Ta2CoCuSn2 [I-42d] was studied in ML-r2SCAN meta-GGA, where its m$_e$* equals 0.85 m_0. C11H10Cl2S2O4 [P-1] was studied in ML-r2SCAN+rVV10, where its m$_e$* equals 6.9 m_0. O$_8$H$_6$N$_2$S$_6$ [P$\bar{4}$m2, no. 115] was studied in ML-r2SCAN+rVV10, where its m$_e$* equals 2.12 m_0. Within ML-r2SCAN+rVV10, C$_6$Sn$_4$BCl$_3$P$_2$Se [C2/m, no. 12] is found to have a m$_e$* of 0.47 m_0. Within ML-r2SCAN+rVV10, CsCdRhCl$_6$ [P312, no. 149] is found to have a m$_e$* of 9.4 m_0. Within ML-r2SCAN+U, LiTh$_2$O$_5$ [Pmn2$_1$, no. 31] is found to have a m$_e$* of 4.9 m_0. Within ML-r2SCAN+rVV10, Ca$_3$CeTl$_2$Sn$_2$S$_{10}$ [P2/m, no. 10] is found to have a m$_e$* of 8.5 m_0. BaNiSn2O6 [Pmn21] was studied in ML-r2SCAN meta-GGA, where its m$_e$* equals 0.29 m_0. Within ML-r2SCAN+rVV10, K$_2$Y$_2$ZrSe$_6$ [C2/m, no. 12] is found to have a m$_e$* of 0.76 m_0. Within ML-r2SCAN+rVV10, C$_{19}$H$_{16}$F$_2$O$_2$ [P$\bar{1}$, no. 2] is found to have a m$_e$* of 8.2 m_0. Cs$_3$Rb$_3$Gd$_4$Lu$_3$NO$_{16}$ [P$\bar{1}$, no. 2] was studied in ML-r2SCAN+rVV10, where its m$_e$* equals 2.9 m_0. BaIrF$_6$ [R$\bar{3}$, no. 148] was studied in ML-r2SCAN meta-GGA, where its m$_e$* equals 22.5 m_0.